Surrogate-model predictions (not first-principles results)

compound	symmetry	method	elastic stiffness C66 [GPa]
Cu4 Ru3	I4/mmm	ML-r²SCAN	89.0
Pt1 Y2 Zn3	Pmm2	ML-r²SCAN	36.6
Be4 H2 O8 S1	P-1	ML-r2SCAN+rVV10	59.1
GdMg21Zn7Cu5Bi7	P21/m	ML-r²SCAN	28.8
Ag3 Ge1 S4	Pmn21	ML-r²SCAN	12.0
Ca2 Cr1 Si3 Zn4	P-4m2	ML-r²SCAN	42.1
Hf4NiP	P4/mcc	ML-r²SCAN	60.1
Mg1 P2 Si5	Immm	ML-r²SCAN	44.8
La3In2Cu3Pd6	P4/mmm	ML-r²SCAN	29.6
Al1 Bi1 S1	P1	ML-r2SCAN+rVV10	14.1
B3 Ge2 Se9 Sn1	P1	ML-r2SCAN+rVV10	20.2
Zr4PtAg	P4/mcc	ML-r²SCAN	18.3